Machine-learning estimates for real and hypothetical materials (not first-principles results):

AgZnSb (Aem2) by ML-r2SCAN → 633 nm reflectance 51.8 %
UAlSi₂B₄ (Fm3̄m) by ML-r2SCAN → 633 nm reflectance 49.7 %